Surrogate-model predictions

[ML-predicted HSE06] alpha-Al2O3, niobium dopant on an aluminum site next to a carbon dopant on an aluminum site: binding energy (positive if they attract) (between neutral defects) = 2.24 eV
[ML-estimated HSE06] diamond cubic Si, platinum substitutional next to an oxygen substitutional (remark: shallow levels aren't counted): transition level above valence band (-1/-2) = 1.13 eV
[surrogate HSE06] zinc-blende GaSb (F-43m, cubic), vanadium interstitial defect next to a chromium interstitial defect: binding energy (positive if they attract) (Cr_i(0) + vanadium_i(+1) → Cr_i–vanadium_i(+1)) = 0.65 eV
[ML-predicted HSE06] monoclinic ZrO2 (P21/c, monoclinic), calcium dopant on a zirconium site next to a carbon dopant on a zirconium site: binding energy (positive if they attract) (C_Zr(0) + Ca_Zr(0) → C_Zr–Ca_Zr(0)) = 1.53 eV